Estimated by a model fitted to DFT

With surrogate r²SCAN+rVV10, we obtain for TbHg (110) with a CaTi₂O₄ (021) overlayer a work of separation of 2.7 J/m². Calculations on RuSb₂ (110) with a PdSb₂ (110) overlayer with surrogate r²SCAN+rVV10 (remark: this method failed a lab check: work of separation) yield a work of separation of 1.8 J/m². With surrogate r²SCAN+rVV10, we obtain for YIr₂ (110) with a ScS (100) overlayer a work of separation of 2.9 J/m². Calculations on the Ti-terminated Ti₂AlC (0001)/Ni (111) interface with surrogate r²SCAN+rVV10 (remark: this method has passed no lab check, and failed one on pairs that react) yield a work of separation of 5.3 J/m². Calculations on PrScO₃ (100) with a Li₂AgSb (110) overlayer with surrogate r²SCAN+rVV10 yield a work of separation of 1 J/m². With surrogate r²SCAN+rVV10, we obtain for TlBiS₂ (0001) with an As₂Te₃ (001) overlayer a work of separation of 0.3 J/m². Calculations on Li₂ZrF₆ (10-10) with a Li (110) overlayer with surrogate r²SCAN+rVV10 (remark: this method failed a lab check: work of separation) yield a work of separation of 0.4 J/m². Calculations on trigonal SiO₂ (10-10) with a Cr₂AlC (0001) overlayer with surrogate r²SCAN+rVV10 (remark: this method failed a lab check: work of separation) yield a work of separation of 3.3 J/m². Calculations on YMg (111) with a Hf₂Si (001) overlayer with surrogate r²SCAN+rVV10 yield a work of separation of 2.6 J/m². With surrogate r²SCAN+rVV10, we obtain for CsF (100) with a RuO₂ (100) overlayer (remark: this method failed a lab check: work of separation) a work of separation of 0.4 J/m². With surrogate r²SCAN+rVV10, we obtain for InN (10-10) with a Co₂MnSi (111) overlayer (remark: this method failed a lab check: work of separation) a work of separation of 2.7 J/m². With surrogate r²SCAN+rVV10, we obtain for Pm-3m YMg(110) on C2/m Hf2Te(001) a work of separation of 1.5 J/m². With surrogate r²SCAN+rVV10, we obtain for Imm2 Cu2SnTe3(121) on I41/amd Sn(100) a work of separation of 0.7 J/m². With surrogate r²SCAN+rVV10, we obtain for CaF₂ (110) with a Ca₃WO₆ (010) overlayer a work of separation of 1.2 J/m². Calculations on P4/mbm V3B2(100) on P-4m2 InGaAs2(100) [zincblende (110)] with surrogate r²SCAN+rVV10 (remark: this method failed a lab check: work of separation) yield a work of separation of 3 J/m². Calculations on Pt (111) with an Y₅Si₃ (0001) overlayer with surrogate r²SCAN+rVV10 yield a work of separation of 4 J/m².